{"compound": "monoclinic Cu2GeS3", "space_group": "Cm", "method": "ML-HSE06", "estimated VBM–CBM gap [eV]": 1.08}
{"compound": "tetragonal LiMgN (212)", "space_group": "P42/mmc", "system": "from the bulk band edges", "method": "ML-r2SCAN", "valence band maximum below the vacuum level [eV]": 3.41}
{"compound": "rhombohedral CaSb12S3", "space_group": "R-3m", "method": "ML-r2SCAN+rVV10", "G-modulus [GPa]": 21.8}
{"compound": "triclinic LiPdVO4", "space_group": "P-1", "method": "ML-r2SCAN+rVV10", "heat of formation [eV atom⁻¹]": -1.92}
{"compound": "rhombohedral ZnB4P4S", "space_group": "R3m", "method": "ML-HSE06 with spin-orbit coupling where it matters, over all directions", "conduction-band effective mass [mₑ]": 0.40}
{"compound": "ZrO2(101) [P42/nmc] on SrGeTeO6(11-22) [P312]", "method": "ML-r2SCAN+rVV10 with HSE06 band edges", "VBO (ZrO2 relative to SrGeTeO6) [eV]": 0.61}
{"compound": "orthorhombic Rb3SmSb2", "space_group": "Ibam", "system": "Va(Sm)", "method": "ML-HSE06", "remark": "further charges may be stable; 4f levels left out", "(-1/0) thermodynamic transition level above the valence band edge [eV]": 0.66}
{"compound": "cubic Ga", "space_group": "Pm-3n", "system": "isolated Zn solute atom", "method": "ML-r2SCAN", "ΔH_sol (elemental solute reference) [eV]": 0.19}